Surrogate-model predictions

crystal; space group; system; method; remark; result
baddeleyite-type HfO2; -; pair made of vanadium at an interstitial site and a P substitutional on O; ML-estimated HSE06 hybrid DFT; shallow levels aren't counted; transition level above valence band (+8/+6) 1.39 eV
wurtzite GaN; -; As_N-Cl_N pair; ML-HSE06; shallow levels aren't counted; transition level above valence band (+2/0) 2.99 eV
4H-SiC; P63mc; barium replacing a silicon atom paired with platinum in place of one carbon atom; estimated HSE06; shallow levels aren't counted; location of ε(+3/+2) above the valence band edge 0.46 eV
α-Al2O3; R-3c; Hf on Al's site next to interstitial C; surrogate HSE06; shallow levels aren't counted; +2/+1 level relative to the VBM 3.08 eV
monoclinic ZrO2; -; nearest-neighbor pair of Re on the Zr site and Ca replacing a Zr atom; ML-predicted HSE06; shallow levels aren't counted; +3/+1 ionization level above the VBM 0.67 eV
α-quartz SiO2; -; B at a Si site next to substitutional Sc on the Si sublattice; surrogate HSE06; shallow levels aren't counted; +1/0 charge-state transition energy above the VBM 0.38 eV
β-Si3N4; -; Nb atom occupying a Si site paired with a C atom at an interstitial site; ML-HSE06; shallow levels aren't counted; E(+1/0) − E_VBM 2.44 eV
germanium; -; substitutional potassium on the germanium sublattice next to an oxygen atom at an interstitial site; ML-predicted HSE06; shallow levels aren't counted; transition level above valence band (0/-1) 0.34 eV
HfZrO4; Pc; Ti on Hf's site next to Zn on Hf's site, an ordered alloy; surrogate HSE06; shallow levels aren't counted; thermodynamic charge transition level (-1/-2) from the valence band 1.22 eV
bixbyite In2O3; -; As_In-Be_In pair; surrogate HSE06; shallow levels aren't counted; position of the +2/+1 level above the VBM 0.66 eV
MgO; Fm-3m; Nb at a Mg site beside Li at a Mg site; ML-HSE06; shallow levels aren't counted; +1/0 ionization level above the VBM 4.11 eV
wurtzite AlN; P63mc; substitutional Be on the Al sublattice paired with Fe on the Al site; ML-estimated HSE06; shallow levels aren't counted; +1/0 level, VBM-referenced 0.27 eV